Estimated by a model fitted to DFT

{"formula": "tetragonal titanium trialuminide (001)/orthorhombic Y4C5(010) stack", "xc": "ML-r2SCAN+rVV10", "separation work [J m-2]": 3.43}
{"formula": "fcc copper(100)/cubic hafnium oxide (110) stack", "xc": "ML-r2SCAN+rVV10", "remark": "this method failed a lab check: work of separation", "separation work [J m-2]": 1.28}
{"formula": "tetragonal Mo3B2(110)/tetragonal Ba2ZnN2(001) stack", "xc": "ML-r2SCAN+rVV10", "remark": "this method failed a lab check: work of separation", "separation work [J m-2]": 1.85}
{"formula": "fcc silver(100)/L-Mg2NF(100) stack", "xc": "ML-r2SCAN+rVV10", "remark": "this method failed a lab check: work of separation", "separation work [J m-2]": 1.08}